ML estimates for materials that may not exist (not first-principles results):

When BaLaMgSi3O9 in C2/c is calculated with ML-r²SCAN, the average lattice thermal conductivity κ$_L$ at 300 K without isotope scattering (Boltzmann transport equation, r2SCAN) is 2.49 W m-1 K-1.
We ran ML-r2SCAN+rVV10 on cesium copper titanium telluride (Cs$_2$Cu$_2$TiTe$_4$) in No. 21 and found that its average lattice thermal conductivity κ$_L$ at 300 K without isotope scattering (Boltzmann transport equation, r2SCAN) is 1.28 W m-1 K-1.
When LaAcGaN3 in C2/c is calculated with ML-r²SCAN, the average lattice thermal conductivity κ$_L$ at 300 K without isotope scattering (Boltzmann transport equation, r2SCAN) is 2.52 W m-1 K-1.
When lanthanum tungsten oxide (La$_2$W$_3$O$_{12}$) in No. 15 is calculated with ML-r²SCAN, the average lattice thermal conductivity κ$_L$ at 300 K without isotope scattering (Boltzmann transport equation, r2SCAN) is 1.72 W m-1 K-1.
When Rb$_3$CoPd$_3$RhSe$_7$ in No. 69 (at 300 K) is calculated with ML-r2SCAN+rVV10, the κ$_{lat}$ without phonon-isotope scattering is 1.02 W m-1 K-1.
When strontium ytterbium palladium oxide (SrYb$_2$PdO$_5$) in No. 127 (at 300 K) is calculated with ML-r²SCAN, the κ$_{lat}$ without phonon-isotope scattering is 2.94 W m-1 K-1.
When silver mercury indium sulfide (AgHgInS$_3$) in No. 8 (at 300 K) is calculated with ML-r2SCAN+rVV10, the κ$_{lat}$ without phonon-isotope scattering is 0.49 W m-1 K-1.
We ran ML-r²SCAN on Sc$_2$GeO$_5$ in No. 2 (at 300 K) and found that its κ$_{lat}$ without phonon-isotope scattering is 8.8 W m-1 K-1.
We ran ML-r2SCAN+rVV10 on AmAl6CrSe3O12 in R3 (temperature: 300) and found that its average lattice thermal conductivity κ$_L$ at 300 K without isotope scattering (Boltzmann transport equation, r2SCAN) is 8.2 W m-1 K-1.
When NiGeMoO6 in P-31c (at 300 K) is calculated with ML-r2SCAN+U, the κ$_{lat}$ without phonon-isotope scattering is 6.4 W m-1 K-1.
We ran ML-r²SCAN on lithium yttrium aluminum sulfide (Li$_2$YAlS$_4$) in No. 121 (temperature: 300) and found that its average lattice thermal conductivity κ$_L$ at 300 K without isotope scattering (Boltzmann transport equation, r2SCAN) is 4.1 W m-1 K-1.
We ran ML-r2SCAN+rVV10 on K$_2$Rb$_2$Sb$_6$TeS$_{16}$ in No. 3 and found that its average lattice thermal conductivity κ$_L$ at 300 K without isotope scattering (Boltzmann transport equation, r2SCAN) is 0.38 W m-1 K-1.